All values below are estimates from a machine-learned model of what the named method would give, not calculations or measurements. Some random noise has been added.

Within the ML-predicted r2SCAN approximation, the segregation energy per atom (most stable interface position minus a position inside the semiconductor) for Cl at an interstitial site at the boundary between Si(110) and a film of Mo3Si (remark: an idealized interface) takes the value -2.7 eV.
The ML-predicted r2SCAN functional places the interface segregation energy (lowest-energy interface site minus semiconductor bulk site) for the Mo3Ga (relaxed from COD 4003990)/Si(110) heterointerface hosting Mg at a site normally held by Si (remark: an idealized interface) at -3.2 eV.
According to ML-predicted r2SCAN, the segregation energy per atom (most stable interface position minus a position inside the semiconductor) for substitutional Ga at the buried interface of amorphous Al0.6Hf0.4O1.7-covered SiGe(001) (remark: an idealized interface; a learned potential made the glass) equals about -0.4 eV.
If you need the segregation energy (minimum dopant energy over interface sites minus its energy within the semiconductor) for S at a site normally held by Si sitting between the LaH2 film and the Si(111) surface (remark: an idealized interface), ML-predicted r2SCAN gives about -1.8 eV.
